## Sc<sub>5</sub>ZrTl<sub>6</sub> [C2/m], neutral v<sub>Tl</sub>
ML-r2SCAN results
change of the net moment by a vacancy: 0.004 μB